Wherever a method is named below, the value is a machine-learned estimate of what it would give, not a calculation or measurement. Some random noise has been added.

In estimated HSE06, the association energy for neutral pair from neutral constituents (positive = bound) associated with a Cl–Cd defect pair (Cl_{N}–Cd_{Ga}) in alpha-gallium nitride is 3.9 eV.
Within the estimated HSE06 approximation, the E_bind (neutral defects, > 0 is attractive) for a vacancy of Zn next to W on Zn's site in zinc-blende ZnS (F-43m) takes the value 4.4 eV.
The estimated HSE06 result for the Eb (neutral pair from neutral constituents, > 0 is attractive) of Cu on Zr's site next to Sc on Zr's site in ZrSiO4 (I41/amd) is 0.1 eV.
Method: estimated HSE06; property: binding energy (neutral pair from neutral constituents, energy cost of separating the pair); structure: a substitutional ruthenium impurity at the copper site complexed with an oxygen vacancy in cuprite (cuprous oxide); value: about 0.8 eV.
Checked the estimated HSE06 pairing energy (energy released on pairing) for neutral defects for the Bi_O-Zn_Sc associate in C-type O3Sc2 and got 2.3 eV.
Turning to the (Nb_Zn + S_i) complex in zinc-blende ZnSe, the estimated HSE06 binding energy (positive if they attract) (between neutral defects) amounts to 2.7 eV.
[estimated HSE06] The E<sub>b</sub> (neutral pair from neutral constituents, energy released on pairing) for Si on O's site next to interstitial Ag in InGaZnO4 (P2/m, an ordered alloy) is 2.9 eV.
For an interstitial Zn atom paired with N on the O site in hexagonal La<sub>2</sub>O<sub>3</sub>, the estimated HSE06 E<sub>b</sub> for neutral pair from neutral constituents (energy cost of separating the pair) is 4.01 eV.
In estimated HSE06, the pair binding energy (neutral defects, energy cost of separating the pair) associated with Bi_S–Si_S in 2H-moly disulfide (P63/mmc, hexagonal) is 0.4 eV.
At the estimated HSE06 level, the pairing energy (positive = bound) for neutral defects for the complex formed by a Ru interstitial defect and a Co substitutional on Zn in zinc telluride is 1.2 eV.
The pairing energy (neutral pair from neutral constituents, positive means attraction) for Pt on Ti's site next to interstitial Ta in anatase TiO2 (I41/amd), according to estimated HSE06, is 4.5 eV.
Estimated HSE06 puts the pair binding energy (energy of the isolated neutral defects minus that of the neutral pair) for 1L-WS2 containing bismuth substituting for S and an adsorbed zirconium atom as nearest neighbours at 1.9 eV.
For a H–P defect pair (H$_{i}$–P$_{O}$) in beta-Ga$_2$O$_3$, the binding energy of the complex (neutral pair from neutral constituents, isolated defects minus complex) expected from estimated HSE06 is 1.1 eV.
